crystal & space group & method & remark & result \\
\hline
PaGeGa & Cmcm & ML-DFT (PBEsol) & - & modulus of rigidity 63 GPa \\
BaxSr1−xZrO3 (x = 0.5)/KTaxNb1−xO3 (x = 0.5) heterojunction on LaScO3(001) & - & an ML model of a dielectric-dependent hybrid with spin–orbit coupling & this method failed a lab check & valence band offset of Ba0.5Sr0.5ZrO3 with respect to KTa0.5Nb0.5O3 -0.5 eV \\